formula	symmetry	theory	incompressibility [GPa]
Ag2HgSnTe2S2	C2	ML-r²SCAN+rVV10	44.4
Sr2CuAsTe	P63/mmc	ML-r²SCAN	49.1